However they are worded, all statements below give machine-learned estimates of the named method's results, not calculations or measurements. Some random noise has been added.

Note that the surrogate HSE06 binding energy (separated minus paired, all defects neutral) for the 1NN complex of an extra Cu atom between lattice sites with interstitial F in SiGe is about 0.8 eV.
As for the RuAl(110)/α-MoB-type WB(112) boundary decorated with 7.8e14 atoms/cm² of N (remark: this method has passed no lab check, and failed one on pairs that react), the relaxed work of separation (impurity left on the energetically preferred surface) with surrogate r2SCAN+rVV10 comes out at about 2.8 J/m².
For the first-neighbour pair formed by one Y atom in place of a host Zn atom and one O atom in place of a host Se atom in ZnSe, the binding energy (neutral pair relative to its separate neutral parts, positive if bound) expected from surrogate HSE06 is about 1.5 eV.
Here the interface segregation energy (lowest-energy interface site minus semiconductor bulk site) for one Au atom in an interstitial position at the Si(110) face beneath a layer of Ni3Ge (Cu3Au type) (remark: an idealized interface) is given by surrogate r2SCAN as -2.4 eV.
For W(110) on rock salt-type ZrN(001) with an amount of F equivalent to 1/3 ML between them (remark: not checked against measurements), we find the surrogate r2SCAN relaxed adhesion energy (work per area to split the interface, minimized over which surface keeps the impurity) to be 0.50 J/m2.
Q: What is the surrogate r2SCAN interfacial segregation energy (energy at the preferred interface site, taking the semiconductor interior as zero) for interstitial Ti at the interface that Si(001) forms with PtZn (relaxed from COD 1522602) (remark: an idealized interface)? A: -1.9 eV.
In this work, the work of separation after relaxation for Cr(110) in contact with Ta2O5(111) (B-type pentoxide structure) across an interface containing F at a coverage of 0.62 ML (remark: this method failed a lab check: a work of adhesion's change between two substrates) at the surrogate r2SCAN+rVV10 level is 0.61 J/m².
For the binding energy of the added interstitial of Si containing Cr at an interstitial site attached to a vacant site bordered by three Bi in substitutional positions (remark: all defects neutral), surrogate HSE06 yields 1.4 eV.
